{"compound": "Mo2Ba3O9", "space_group": "Cc", "method": "ML-r2SCAN+rVV10", "shear modulus [GPa]": 36}
{"compound": "Cr2NaO3", "space_group": "P-3m1", "method": "ML-r2SCAN meta-GGA", "shear modulus [GPa]": 91}
{"compound": "Ga3Y14NaS12", "space_group": "Cm", "method": "ML-rev-vdW-DF2", "energy of formation [eV/atom]": -1.9}
{"compound": "Cu3V3K6Ge2Se9S6", "space_group": "C2/c", "system": "calculated at 300 K", "method": "ML-r2SCAN meta-GGA", "isotopically pure lattice thermal conductivity [W/(m K)]": 0.4}